Estimated by a model fitted to DFT

Q: What does estimated r²SCAN+rVV10 give for MgCu2-type HfMo2(100) on a cubic pyrochlore calcium pyrotantalate (100) substrate (remark: this method failed a lab check: work of separation)?
A: The work of separation is 2.52 J/m2.

Q: What does estimated r²SCAN+rVV10 give for cerium(111) on aluminum fluoride (01−12) (remark: this method failed a lab check: a work of adhesion's change between two substrates)?
A: The work of separation is 1.08 J/m2.

Task: estimate the estimated r²SCAN+rVV10 result for CuZn(110) on titanium carbide (110) (remark: this method has passed no lab check, and failed one on pairs that react).
Answer: work of separation 3.31 J/m2

Task: estimate the estimated r²SCAN+rVV10 result for hexagonal chromium antimonide (0001) on a tetragonal molybdenum disilicide (001) substrate.
Answer: work of separation 2.47 J/m2

Task: estimate the estimated r²SCAN+rVV10 result for hexagonal ruthenium(0001) on a cubic TiW(100) [bcc (100)] substrate.
Answer: work of separation 5.09 J/m2

Task: estimate the estimated r²SCAN+rVV10 result for P4/mmm TiAlN2(001) [rock salt (100)] on Fm-3m MgSe(100) (remark: this method failed a lab check: work of separation).
Answer: work of separation 0.9 J/m2

Task: estimate the estimated r²SCAN+rVV10 result for cubic SrHg(111) on a tetragonal TaRu(101) substrate.
Answer: work of separation 2.15 J/m2

Task: estimate the estimated r²SCAN+rVV10 result for P63/mmc Ti(0001) on Pm-3m NbIr3(100).
Answer: work of separation 6.68 J/m2

Q: What does estimated r²SCAN+rVV10 give for cubic lutetium monosulfide (100) on a cubic lead telluride (100) substrate (remark: this method failed a lab check: work of separation)?
A: The work of separation is 0.98 J/m2.

Task: estimate the estimated r²SCAN+rVV10 result for hexagonal titanium(10-10) on a rhombohedral Ge4As2Te7(0001) substrate (remark: this method failed a lab check: work of separation).
Answer: work of separation 3.04 J/m2

Task: estimate the estimated r²SCAN+rVV10 result for cubic cadmium sulfide (110) on an orthorhombic RbO(011) substrate.
Answer: work of separation 0.31 J/m2

Q: What does estimated r²SCAN+rVV10 give for hexagonal ruthenium(10-10) on an orthorhombic chromium monoboride (111) substrate?
A: The work of separation is 5.03 J/m2.

Task: estimate the estimated r²SCAN+rVV10 result for monoclinic niobium ditelluride (20-1) on a CsCl-type HoMg(100) substrate.
Answer: work of separation 2.01 J/m2

Q: What does estimated r²SCAN+rVV10 give for tetragonal molybdenum monoboride (001) on a tetragonal dimolybdenum nitride (001) substrate?
A: The work of separation is 4.53 J/m2.

Task: estimate the estimated r²SCAN+rVV10 result for inverse perovskite Ti3InN(100) on an orthorhombic zirconium digermanide (010) substrate.
Answer: work of separation 3.3 J/m2

Task: estimate the estimated r²SCAN+rVV10 result for tetragonal dihafnium silicide (211) on a C49 zirconium disilicide (021) substrate.
Answer: work of separation 3.21 J/m2

Q: What does estimated r²SCAN+rVV10 give for cubic cobalt disilicide (110) on a triclinic CaGe2O5(10-1) substrate (remark: this method failed a lab check: work of separation)?
A: The work of separation is 2.09 J/m2.

Task: estimate the estimated r²SCAN+rVV10 result for tetragonal tantalum arsenide (101) on a cubic lithium sulfide (111) substrate (remark: this method failed a lab check: work of separation).
Answer: work of separation 0.4 J/m2

Q: What does estimated r²SCAN+rVV10 give for orthorhombic La3TaO7(110) on a tetragonal copper gallium diselenide (101) substrate?
A: The work of separation is 1.14 J/m2.

Task: estimate the estimated r²SCAN+rVV10 result for orthorhombic lanthanum yttrium oxide (100) on a cubic titanium cobalt antimonide (110) substrate.
Answer: work of separation 2.15 J/m2

Task: estimate the estimated r²SCAN+rVV10 result for body-centered tetragonal protactinium(110) on an orthorhombic AlInN2(100) [wurtzite (11-20)] substrate (remark: this method failed a lab check: work of separation).
Answer: work of separation 4.07 J/m2

Task: estimate the estimated r²SCAN+rVV10 result for I4/mmm VNi3(101) on P63/mmc C(0001).
Answer: work of separation 1.49 J/m2

Task: estimate the estimated r²SCAN+rVV10 result for cubic Laves phase LuIr2(110) on a MgCu2-type ZrW2(110) substrate.
Answer: work of separation 6.21 J/m2

Q: What does estimated r²SCAN+rVV10 give for Fm-3m Co2FeAl(110) on P4/mmm MnAl(001)?
A: The work of separation is 4.12 J/m2.